Predictions of a model fitted to DFT for real and hypothetical materials (not simulated directly):

When B2 ThTe(110) with a Cu3Au-type HfIr3(110) overlayer is calculated with ML-r2SCAN+rVV10 (remark: this method failed a lab check), the interfacial work of separation is 4.29 J/m².
We ran ML-r2SCAN+rVV10 on spinel ZnRh2O4(111) with a tetragonal CoPt(101) overlayer (remark: this method failed a lab check) and found that its interfacial work of separation is 2.49 J/m².
We ran ML-r2SCAN+rVV10 on P6/mmm ThNi2(0001) on R-3m GeSb2Te4(0001) (remark: this method failed a lab check) and found that its interfacial work of separation is 1.92 J/m².
When face-centered cubic Au(111) with a hexagonal NbSi2(10-10) overlayer is calculated with ML-r2SCAN+rVV10 (remark: this method failed a lab check), the interfacial work of separation is 2.72 J/m².
We ran ML-r2SCAN+rVV10 on P42/mnm IrO2(100) on Cmcm LaRh(010) (remark: this method failed a lab check) and found that its interfacial work of separation is 3.49 J/m².
When orthorhombic CaH2(011) with an orthorhombic InPO4(011) overlayer is calculated with ML-r2SCAN+rVV10 (remark: this method failed a lab check), the interfacial work of separation is 1.69 J/m².
We ran ML-r2SCAN+rVV10 on rhombohedral CuInO2(01-12) with an orthorhombic Ag3Sn(100) overlayer (remark: this method failed a lab check) and found that its interfacial work of separation is 1.00 J/m².
When cubic SrF2(110) with a CsCl-type VTc(110) overlayer is calculated with ML-r2SCAN+rVV10 (remark: this method failed a lab check), the interfacial work of separation is 0.74 J/m².